Output of a DFT surrogate for possibly hypothetical materials (not simulated directly):

formula & symmetry & method & remark & result \\
\hline
TlSc3S5 & Pmc21 & ML-r2SCAN meta-GGA & - & electronic dielectric permittivity ε_el (r2SCAN meta-GGA) 7.27 \\
NdSb(100) on a CaO(100) substrate & - & ML-r2SCAN+rVV10 with HSE06 band edges & this method failed a lab check; 4f levels left out & n-type Schottky barrier 2.41 eV \\
NbRhS₄ bilayer & - & ML-r2SCAN+rVV10 & this method failed a lab check & W_sep 0.343 J/m2 \\
β-Al1.25In0.5Ga0.25O3/β-Al0.5In0.25Ga1.25O3 on β-Al1.25In0.5Ga0.25O3(−201) & - & an ML model of a dielectric-dependent hybrid + spin-orbit coupling & this method failed a lab check & conduction-band edge of β-Al₀.₅In₀.₂₅Ga₁.₂₅O₃ above that of β-Al₁.₂₅In₀.₅Ga₀.₂₅O₃ -0.38 eV \\
Al3Ta on amorphous SiO2 & - & ML-r2SCAN meta-GGA & a learned potential made the glass; this method failed a lab check & eWF 3.98 eV \\
Ca₂NiRhO₆ & Fm3̄m & ML-r2SCAN+U & - & valence-band hole effective mass 2.15 mₑ \\
La₄Al₉Ga₂₇Fe₁₂ & R3m & ML-r2SCAN meta-GGA & - & estimated bandgap energy 0.00 eV \\
In₀.₇₅Si₀.₁₆Ga₀.₀₉O₁.₅₈ glass & - & ML-r2SCAN meta-GGA & a learned potential made the glass & static dielectric constant ε_0 13.8 \\
In₂Se₂Te & Pnma & ML-r2SCAN+rVV10 & - & modulus of rigidity (G) 12.2 GPa \\
Zr(101̄0) on a Ca₂GeO₄(101) substrate & - & ML-r2SCAN+rVV10 with HSE06 band edges & this method failed a lab check & n-type Schottky barrier 0.47 eV \\
Sn₀.₅₃In₀.₃₆Si₀.₁₁O₁.₈₂ glass & - & ML-r2SCAN+rVV10 & a learned potential made the glass & formation energy relative to the pure elements -1.89 eV atom⁻¹ \\
amorphous Si71Sr21La8 oxide & - & ML-r2SCAN meta-GGA & a learned potential made the glass & estimated electronic gap counting tail states 4.40 eV \\